# A fitted model's guesses for possibly hypothetical materials

Sn (I41/amd), dilute Ge solute by ML-r2SCAN => E_sol relative to the pure solute element 0.5 eV
PH6C4N(111) surface (No. 14), from the bulk band edges by ML-r2SCAN => VBM depth below vacuum 5.8 eV
Pt3Er3Si (No. 63) by ML-r2SCAN => resistivity ρ at 300 K 57 micro-ohm cm
body-centered tetragonal indium metal, isolated Sn solute atom by ML-r2SCAN => E_sol relative to the pure solute element 0.4 eV